Neural-network predictions for known or invented materials (not simulated directly).

## orthorhombic Sr4NBi8 (Pmm2, #25)
ML-r2SCAN+rVV10 results
plasma frequency: 3.96 eV

## Sr2Rh4Sn3Bi (P-4m2)
ML-r²SCAN results
plasma frequency: 3.56 eV

## tetragonal Fe4In2Mn2Zr7C4 (P4/mmm, #123)
ML-r²SCAN results
plasma frequency: 2.10 eV

## tetragonal AlPd2Zr3 (P4/mmm, #123)
ML-r²SCAN results
plasma frequency: 4.15 eV

## monoclinic PdCo (C2/m, #12)
ML-r²SCAN results
plasma frequency: 6.07 eV

## trigonal Ba4Sr6Si15P2Au3 (P3m1, #156)
ML-r²SCAN results
plasma frequency: 1.99 eV

## hexagonal SnSc4C2S (P-6m2, #187)
ML-r²SCAN results
plasma frequency: 3.53 eV

## tetragonal Sc6HfMg (P4/mmm, #123)
ML-r²SCAN results
plasma frequency: 1.89 eV

## tetragonal InTc (P4/nmm, #129)
ML-r²SCAN results
plasma energy in r2SCAN: 3.41 eV

## orthorhombic Nb9Zr52Ge3 (Pmm2, #25)
ML-r²SCAN results
plasma frequency: 2.07 eV

## orthorhombic PtCa2Se (Pmm2, #25)
ML-r2SCAN+rVV10 results
plasma frequency: 1.08 eV

## hexagonal Ta2MnPt2GeGa2 (P63/mmc, #194)
ML-r²SCAN results
plasma frequency: 2.53 eV